Rough figures, taken from calculations and perturbed at random

MgO, diffusing Ca interstitials, q = +2, rock-salt
functional: approximate HSE06
remark: r2SCAN's barrier changed by -0.37 eV from the smaller supercell to the larger, so it may not be converged in the cell's size; In r2SCAN a form with the displaced host atom further from the guest, or the host further rearranged, lies up to 0.2 eV below the lowest compact form
migration energy (in all three dimensions): 2.66 eV

zinc-blende InP, Mg on In's site next to P on In's site
functional: approximate HSE06
binding energy (attraction positive) for Mg_In(-1) + P_In(+1) → Mg_In–P_In(0): 0.4 eV

2H-WS2 (P63/mmc), C on S's site next to C on S's site
functional: approximate HSE06
reaction energy gain for C_S(-1) + C_S(0) → C_S–C_S(-1): 1.05 eV

diamond, C-site Si with an adjacent C vacancy with charge -2
functional: approximate r2SCAN
hopping barrier for long-range diffusion (in all three dimensions): 7.77 eV